Machine-learning estimates, not calculations

ML-r²SCAN+rVV10 predicts that the interface between Zr(0001) and CeO2(110) (fluorite type) (remark: this method failed a lab check: a work of adhesion's change between two substrates) has a W_sep of 3.64 J/m2.
ML-r²SCAN+rVV10 gives tetragonal MoSi2(001)/monoclinic CuAl(10-1) a W_sep of 2.67 J/m2.
ML-r²SCAN+rVV10 predicts that tetragonal Ni2B(110)/orthorhombic Li2PdO2(001) (remark: this method failed a lab check: work of separation) has a W_sep of 1.72 J/m2.
ML-r²SCAN+rVV10 gives P4/nmm HfSiS(001) on I-42d CuInSe2(110) (remark: this method failed a lab check: work of separation) a W_sep of 0.28 J/m2.
ML-r²SCAN+rVV10 gives B2 ThTe(110)/full-Heusler Co2FeAl(100) a W_sep of 3.4 J/m2.
ML-r²SCAN+rVV10 predicts that hexagonal Zn(0001)/cubic GaAs(111)A (remark: this method failed a lab check: work of separation) has a W_sep of 0.95 J/m2.
ML-r²SCAN+rVV10 gives rhombohedral Bi(0001)/hexagonal Ru(0001) a W_sep of 1.6 J/m2.
ML-r²SCAN+rVV10 gives rhombohedral Ni3C(10-14)/cubic YPd3(110) a W_sep of 3.51 J/m2.
ML-r²SCAN+rVV10 gives α-Al(100)/pyrite CuS2(110) a W_sep of 2.57 J/m2.
ML-r²SCAN+rVV10 predicts that cubic TmMg(110)/CsCl-type ErMg(111) has a W_sep of 2.06 J/m2.
ML-r²SCAN+rVV10 predicts that Fm-3m ThSe(100) on Fd-3m Si(100) (remark: this method failed a lab check: work of separation) has a W_sep of 1.7 J/m2.
ML-r²SCAN+rVV10 gives C49 ZrSi2(010)/hexagonal MgTe(11-20) (remark: this method failed a lab check: work of separation) a W_sep of 1.1 J/m2.
ML-r²SCAN+rVV10 predicts that I4/mcm V5Si3(101) on P4/mmm MnIr(101) has a W_sep of 4.19 J/m2.
ML-r²SCAN+rVV10 predicts that hexagonal Nb3Te4(10-10)/rhombohedral Ni3C(11-23) has a W_sep of 1.97 J/m2.
ML-r²SCAN+rVV10 predicts that the interface between Pb(111) and LaGaO3(100) (orthorhombic perovskite type) (remark: this method failed a lab check: a work of adhesion's change between two substrates) has a W_sep of 0.59 J/m2.
ML-r²SCAN+rVV10 gives cubic AlP(110)/cubic KBr(110) a W_sep of 0.37 J/m2.
ML-r²SCAN+rVV10 gives cubic TiRu(111)/A15 Nb3Au(111) a W_sep of 5.73 J/m2.
ML-r²SCAN+rVV10 gives cubic Nb3Ge(111)/rhombohedral Bi2Te2S(0001) (remark: this method failed a lab check: work of separation) a W_sep of 1.99 J/m2.
ML-r²SCAN+rVV10 predicts that face-centered cubic Ag(111)/trigonal Li2CeP2(10-11) (remark: this method failed a lab check: work of separation) has a W_sep of 1.21 J/m2.
ML-r²SCAN+rVV10 predicts that tetragonal WSi2(110)/cubic HfC(100) has a W_sep of 2.82 J/m2.
ML-r²SCAN+rVV10 predicts that cubic YNiBi(100)/cubic HgF2(100) has a W_sep of 3.13 J/m2.
ML-r²SCAN+rVV10 predicts that the interface between Ag(111) and B-terminated MoB2(0001) (rhombohedral MoB2 type) (remark: this method has passed no lab check, and failed one on pairs that react) has a W_sep of 2.25 J/m2.
ML-r²SCAN+rVV10 gives P63/mcm Hf5Ge3(10-10) on Cmcm TaB(010) a W_sep of 4.94 J/m2.
ML-r²SCAN+rVV10 predicts that tetragonal MoO2(001)/orthorhombic CrB(111) has a W_sep of 2.31 J/m2.